Learned estimates of DFT results for possibly hypothetical materials.

When Sn<sub>0.69</sub>Ga<sub>0.27</sub>Al<sub>0.04</sub>O<sub>1.85</sub> glass is calculated with ML-DFT-r2SCAN (remark: a learned potential made the glass), the DC dielectric constant is 13.8.
We ran ML-DFT-r2SCAN on Se<sub>0.46</sub>As<sub>0.29</sub>Ge<sub>0.25</sub> glass (remark: a learned potential made the glass) and found that its DC dielectric constant is 11.7.